Output of a DFT surrogate

ML-r2SCAN+rVV10 with HSE06 band edges run on BeCd7Te8 in F-43m, Be on Cd's site, in the growth that favours it most (remark: further charges may be stable) finished: energy of defect formation with the Fermi level at the gap centre = 0.1 eV
ML-r2SCAN with HSE06 band edges run on monoclinic Ga₂Si₂O₇ in P2₁/c, H interstitial (Hᵢ), under the most favorable growth conditions for the defect (remark: further charges may be stable) finished: energy of defect formation with the Fermi level at the gap centre = 0.4 eV
ML-r2SCAN with HSE06 band edges run on tetragonal zirconium tin oxide (ZrSnO₄) in I4₁/a, Zr on the Sn site (Zr_Sn), under the most favorable growth conditions for the defect (remark: further charges may be stable) finished: energy of defect formation with the Fermi level at the gap centre = 0.0 eV
ML-r2SCAN with HSE06 band edges run on rhombohedral strontium zirconium oxide (Sr₂Zr₇O₁₆) in R3̄, N atom occupying an O lattice site (N_O), under the most favorable growth conditions for the defect (remark: further charges may be stable) finished: energy of defect formation with the Fermi level at the gap centre = 1.3 eV
an ML model of the study of a defect (r2SCAN, against HSE06's band edges) run on AgCu2TaTe2Se2 in Cmm2, interstitial H (remark: further charges may be stable) finished: defect formation energy at mid-gap under the most favorable growth conditions = 2.0 eV
an ML model of the study of a defect (r2SCAN, against HSE06's band edges, with one trapped carrier's self-interaction removed) run on NdAlO₃ perovskite in R3̄c, La interstitial (Laᵢ) (remark: further charges may be stable) finished: defect formation energy at mid-gap under the most favorable growth conditions = 8.1 eV
ML-r2SCAN with HSE06 band edges run on triclinic gadolinium bismuth oxide (Gd₉BiO₁₅) in P1̄, Bi on the Gd site (Bi_Gd), under the most favorable growth conditions for the defect (remark: further charges may be stable) finished: energy of defect formation with the Fermi level at the gap centre = 0.5 eV
ML-r2SCAN with HSE06 band edges run on trigonal Si₃N₄ in P31c, S atom occupying a N lattice site (S_N), under the most favorable growth conditions for the defect (remark: further charges may be stable) finished: energy of defect formation with the Fermi level at the gap centre = 3.2 eV
an ML model of the study of a defect (r2SCAN, against HSE06's band edges) run on triclinic vanadium oxide (V₃O₇) in P1, N atom occupying an O lattice site (N_O) (remark: further charges may be stable) finished: defect formation energy at mid-gap under the most favorable growth conditions = 3.0 eV
ML-r2SCAN with HSE06 band edges run on triclinic yttrium copper gallium oxide (Y₁₆CuGa₁₅O₄₈) in P1̄, Ga on the Cu site (Ga_Cu), under the most favorable growth conditions for the defect (remark: further charges may be stable) finished: energy of defect formation with the Fermi level at the gap centre = 0.1 eV
ML-r2SCAN+rVV10 with HSE06 band edges run on WO(As2O7) in C2/m, interstitial O, in the growth that favours it most (remark: further charges may be stable) finished: energy of defect formation with the Fermi level at the gap centre = 2.5 eV
ML-r2SCAN with HSE06 band edges run on tetragonal titanium ruthenium oxide (TiRu₂O₆) in P4₂/mnm, I atom occupying an O lattice site (I_O), under the most favorable growth conditions for the defect (remark: further charges may be stable) finished: energy of defect formation with the Fermi level at the gap centre = 4.0 eV